Ti2Nb3Ru (Cmmm) by ML-r2SCAN -> Drude plasma frequency 4.14 eV
GaSb/InAlP (In content 31.25%) heterojunction, (001) orientation, at the in-plane lattice constant of AlAs0.75Sb0.25 by ML-HSE06+SOC (remark: this method failed a lab check) -> E_v(GaSb) - E_v(In0.3125Al0.6875P) 1.59 eV
NiMoO4·H2O (C2/c), (001) surface by an ML model of the study of adsorption in HSE06 (starting from r2SCAN's structures) -> ΔE_ads(H2O) at the HSE06 level -0.71 eV
Y2Os3BeSi4 (P-4m2) by ML-r2SCAN -> estimated bandgap energy 0.00 eV
ZrC on ZnTe(110) by ML-r2SCAN -> interface energy per unit area 0.57 J m⁻²
ScRuZn2 (I4/mmm) by ML-r2SCAN -> enthalpy of formation -0.39 eV/atom
monoclinic Be3Mg2Te5 (P2_1) by ML-r2SCAN -> optical dielectric constant 6.06
tetragonal BS4Zr5 (I4/m), (110) surface by ML-r2SCAN -> surface energy 1.02 J m⁻²
rhombohedral AgAlCl6Ni (R3), temperature: 300 by ML-r2SCAN+rVV10 -> average LTC at 300 K excluding isotope scattering, from r2SCAN Boltzmann transport calculations 1.25 W/m-K
orthorhombic AsCsO5Ti (Pnma), (001) surface by ML-r2SCAN -> ionization potential 5.59 eV
Mn2Pd5Si (Pbam) by ML-r2SCAN -> shear modulus G 60 GPa
amorphous Sb29Ge19Ga7Te45 by ML-r2SCAN+rVV10 (remark: a learned potential made the glass) -> tensile modulus 27.2 GPa
Ga13Te87 glass by an ML model of a learned potential -> density (d) 5.62 g/cm3
tetragonal O4Sr2 (P4_2), point defect Sm(Sr), in the growth that favours it most by ML-r2SCAN with HSE06 band edges (remark: further charges may be stable) -> ΔH_f (E_F = E_VBM + E_g/2) 0.43 eV
La6N3S4Cl (Pnma), (010) surface by ML-r2SCAN -> surface energy 0.68 J m⁻²
I4/mcm Hf2Si(211) on Pnma SrZnO2(101) by ML-r2SCAN+rVV10 (remark: this method failed a lab check) -> work of separation W_sep 1.86 J m⁻²